# ML estimates for possibly hypothetical materials

C2/m CuAl(001) on F-43m InP(111)B was studied in ML-r²SCAN+rVV10 (remark: this method failed a lab check), where its work of separation equals 2.08 J m⁻².